- La-Y-Sc compound La9Y2Sc (P4/mmm, no. 123): ML-r2SCAN interband contribution to ε_2 at 1.25 eV 41.2
- La-Ni-Ho compound La2NiHo4 (P-4m2, no. 115): ML-r2SCAN+rVV10 interband contribution to ε_2 at 1.25 eV 33.1
- Ag5Au3Si2 (silver gold silicide) (Imma, no. 74): ML-r2SCAN interband contribution to ε_2 at 1.25 eV 36.1
- Mo-Rh-In compound MoRh6In (P4/mmm, no. 123): ML-r2SCAN interband contribution to ε_2 at 1.25 eV 67
- Y-Ir-Al compound YIr3Al2 (P-3m1, no. 164): ML-r2SCAN interband contribution to ε_2 at 1.25 eV 31.2
- Ca-Mg-Ga-Ag compound Ca4Mg4Ga5Ag4 (P-4m2, no. 115): ML-r2SCAN interband contribution to ε_2 at 1.25 eV 23.2
- Pd5Ag12Ga4MgCa6 (C2/m, no. 12): ML-r2SCAN interband contribution to ε_2 at 1.25 eV 24.1
- Ta2VC2 (tantalum vanadium carbide) (C2/m, no. 12): ML-r2SCAN interband contribution to ε_2 at 1.25 eV 27.3
- TiVAl4B12 (P6mm): ML-r2SCAN interband contribution to ε_2 at 1.25 eV 19.4
- LaYCuGe3 (lanthanum yttrium copper germanide) (Pmm2, no. 25): ML-r2SCAN interband contribution to ε_2 at 1.25 eV 25.1
- AlVGe2Pd22Au4 (Pmmm, no. 47): ML-r2SCAN interband contribution to ε_2 at 1.25 eV 41.6
- Ca-Zn-Sn compound Ca2ZnSn2 (P-3m1, no. 164): ML-r2SCAN interband contribution to ε_2 at 1.25 eV 16.7
- BaAgCl4 (barium silver chloride) (Cmc21, no. 36): ML-r2SCAN+rVV10 interband contribution to ε_2 at 1.25 eV 2.33
- Cr4Si3 (C2/m): ML-r2SCAN interband contribution to ε_2 at 1.25 eV 27.7
- Os-Rh-Zn compound OsRhZn2 (P4/mmm, no. 123): ML-r2SCAN interband contribution to ε_2 at 1.25 eV 22.7
- La2Rh3AlGe4 (lanthanum rhodium aluminum germanide) (P-4m2, no. 115): ML-r2SCAN interband contribution to ε_2 at 1.25 eV 21.6
- Ta-Os-Au compound Ta24Os5Au3 (C222, no. 21): ML-r2SCAN interband contribution to ε_2 at 1.25 eV 42.0
- Ti-Zn-Fe-Tc compound Ti2ZnFe8Tc (Pm, no. 6): ML-r2SCAN interband contribution to ε_2 at 1.25 eV 39.6
- YbAg4AsPd3Rh5 (C2/m, no. 12): ML-r2SCAN interband contribution to ε_2 at 1.25 eV 37.1
- Ca-In-Mg compound Ca2In3Mg (Cm, no. 8): ML-r2SCAN interband contribution to ε_2 at 1.25 eV 29.6
- Ac2SnN (actinium tin nitride) (P63/mmc, no. 194): ML-r2SCAN interband contribution to ε_2 at 1.25 eV 14.5
- Pd3Mo2Ni2In4Sc2 (I4/mmm, no. 139): ML-r2SCAN interband contribution to ε_2 at 1.25 eV 29.8
- SrIn2Si (Pmmn): ML-r2SCAN interband contribution to ε_2 at 1.25 eV 24.8
- Cu7Ag4Sb4PtO16 (P-3m1, no. 164): ML-r2SCAN+rVV10 interband contribution to ε_2 at 1.25 eV 1.95